Estimates, from a fitted model

Table. ML-estimated fundamental band gap [electron volts].
Cd0.92Zn0.08F2 6.77
HoBSb2O8 3.57
BiTe0.01Se0.99F 1.17
AlInTl2Te4 1.05
Fe1.6Ba0.4GdS2 0.70
Ga0.796In0.204P0.32Sb0.68 0.87
LaHoS3 2.21
BaSnH5I2.07Br0.93N2 2.81
AgYb(PS3)2 1.76
YbLiS2 2.70
Tb4Zr(SO)4 2.09
GaCu0.98Sr0.02O2 (R-3m) 2.55
Ba2MgV2S8 1.50
Sn0.14Ca0.86S 3.08
CdLiAs 0.60
Cs0.92Rb0.08NiCl3 3.45